According to ML-r²SCAN, orthorhombic Sn5Ag4Sr2 [No. 71] has an unscreened free-carrier plasma energy ħω_p of 4.44 eV.
According to ML-r²SCAN, tetragonal Au3Ir21Ba16 [No. 127] has an unscreened free-carrier plasma energy ħω_p of 1.67 eV.
According to ML-r²SCAN, hexagonal LaCaN4 [No. 187] has an unscreened free-carrier plasma energy ħω_p of 4.16 eV.
At the ML-r²SCAN level, tetragonal Ga2AuNb5 [No. 140] shows an unscreened free-carrier plasma energy ħω_p of 2.64 eV.
At the ML-r²SCAN level, tetragonal Zn2SrAg [No. 123] shows an unscreened free-carrier plasma energy ħω_p of 6.30 eV.
According to ML-r²SCAN, cubic RhAg4GaSc2 [No. 225] has an unscreened free-carrier plasma energy ħω_p of 4.57 eV.
At the ML-r²SCAN level, cubic IrMoTaZr [No. 216] shows an unscreened free-carrier plasma energy ħω_p of 3.51 eV.
At the ML-r²SCAN level, tetragonal Zn2AgPtLa [No. 129] shows an unscreened free-carrier plasma energy ħω_p of 4.68 eV.
At the ML-r²SCAN level, tetragonal Mg2Au6Rh [No. 123] shows an unscreened free-carrier plasma energy ħω_p of 5.83 eV.
At the ML-r²SCAN+rVV10 level, BaPdTiSb2 [P21/m] shows an unscreened free-carrier plasma energy ħω_p of 1.65 eV.
At the ML-r²SCAN level, monoclinic ScTaTi3 [No. 12] shows an unscreened free-carrier plasma energy ħω_p of 2.44 eV.
According to ML-r²SCAN, orthorhombic Al5Ag7Ba [No. 44] has an unscreened free-carrier plasma energy ħω_p of 4.12 eV.
According to ML-r²SCAN, Zn10CuIrPd8 [P-3m1] has an unscreened free-carrier plasma energy ħω_p of 5.64 eV.
According to ML-r²SCAN, tetragonal Co2VNb [No. 123] has an unscreened free-carrier plasma energy ħω_p of 4.05 eV.
At the ML-r²SCAN level, orthorhombic AuAg5La6 [No. 65] shows an unscreened free-carrier plasma energy ħω_p of 4.37 eV.
According to ML-r²SCAN, monoclinic La6PO5 [No. 12] has an unscreened free-carrier plasma energy ħω_p of 4.64 eV.
At the ML-r²SCAN level, tetragonal PdPt2Ti [No. 123] shows an unscreened free-carrier plasma energy ħω_p of 2.56 eV.
According to ML-r²SCAN, orthorhombic MgIrFe [No. 44] has an unscreened free-carrier plasma energy ħω_p of 4.64 eV.
According to ML-r²SCAN, cubic GaHgCa2 [No. 225] has an unscreened free-carrier plasma energy ħω_p of 5.83 eV.
According to ML-r²SCAN, triclinic W4Ti2Ta2ScY2N [No. 1] has an unscreened free-carrier plasma energy ħω_p of 2.70 eV.
At the ML-r²SCAN level, La4MgNi [F-43m] shows an unscreened free-carrier plasma energy ħω_p of 1.56 eV.
At the ML-r²SCAN+rVV10 level, MgSc4Cu12Pd3 [Pm] shows an unscreened free-carrier plasma energy ħω_p of 3.87 eV.
At the ML-r²SCAN level, rhombohedral Ca2Al10As3Rh7 [No. 146] shows an unscreened free-carrier plasma energy ħω_p of 2.03 eV.
At the ML-r²SCAN level, cubic ZnIr [No. 221] shows an unscreened free-carrier plasma energy ħω_p of 8.36 eV.
According to ML-r²SCAN, orthorhombic Fe5H6 [No. 65] has an unscreened free-carrier plasma energy ħω_p of 3.97 eV.
According to ML-r²SCAN, Zr4TaRu5 [P4/mmm] has an unscreened free-carrier plasma energy ħω_p of 4.08 eV.
At the ML-r²SCAN level, orthorhombic PdRhSb [No. 62] shows an unscreened free-carrier plasma energy ħω_p of 3.18 eV.
According to ML-r²SCAN, tetragonal Al3Au2Nb [No. 123] has an unscreened free-carrier plasma energy ħω_p of 5.19 eV.
According to ML-r²SCAN, tetragonal Cu2Ta3Ti [No. 123] has an unscreened free-carrier plasma energy ħω_p of 4.26 eV.
According to ML-r²SCAN, Y3Rh7P2 [R-3m] has an unscreened free-carrier plasma energy ħω_p of 3.43 eV.
At the ML-r²SCAN level, PuB [Cmcm] shows an unscreened free-carrier plasma energy ħω_p of 2.62 eV.
According to ML-r²SCAN, monoclinic NiHf2Si [No. 11] has an unscreened free-carrier plasma energy ħω_p of 3.72 eV.